Machine-learning estimates, not calculations

HfGe₂(021)/SiGe(110) / ML-predicted r2SCAN+rVV10 (remark: this method failed a lab check: work of separation) / separation work: 1.9 J/m²